Estimates, from a fitted model

Columns: ML-estimated coefficient of thermal conductivity [W/(m K)]; ML-estimated Young's modulus [GPa]; ML-estimated rigidity [GPa]; ML-estimated formation energy [eV/atom]
Cs2TcBr6 | 0.56 17.1 6.7 -1.4
Na2TiO3 (C2/c) | 3.02 90 34.6 -2.7
MnLaBi | 1.84 68 26.8 -0.69
ZrS5 | 4.09 35.0 14.2 -1.0
CrHfTe3 | 1.14 53 21.7 -0.70
MgSiN1.8Cs0.2Yb0.02O0.03 | 8.1 210 84 -1.3
ScAgSe2 | 1.08 63 24.1 -1.2
KAl0.1Te1.9O6 | 2.91 114 43.9 -1.4
LiY0.1Lu0.9F4 | 4.04 91 35.4 -4.0
Mn9Sb8I10S16 | 1.03 37.1 15.4 -0.58
V2Se | 6.9 149 59 -0.57
K2AgInCl6 (Fm-3m) | 0.65 24.9 9.5 -1.6
Dy0.0112Mg0.9Sc1.1088Ir0.98 | 25.9 114 42.6 -0.69
Ca2.88Fe0.09Mn0.03Al2Si0.6Ti2.4O12 | 3.57 237 94 -3.4
MgSiSb2 (I-42d) | 10.0 57 21.8 -0.15
AlTe | 7.9 37.1 15.0 -0.52